Values estimated by a neural network for real and hypothetical materials (not simulated directly).

We ran ML-r2SCAN+rVV10 on CoCuTe$_4$ (space group P2/m, monoclinic) and found that its ratio of bulk modulus to shear modulus is 1.68.
We ran ML-r²SCAN on Ag$_3$Br$_2$F$_6$Ru (space group C2/m, monoclinic) and found that its ratio of bulk modulus to shear modulus is 4.19.